According to ML-DFT (r2SCAN), Ba$_2$ScPd$_4$Sn$_3$ [P-4m2, no. 115] has a cohesive energy with spin-orbit coupling of 4.15 eV/atom.
At the ML-r²SCAN+rVV10 level, Rb$_3$SF [P4/mbm, no. 127] shows an electron mass (in the ab plane) of 0.42 m_e.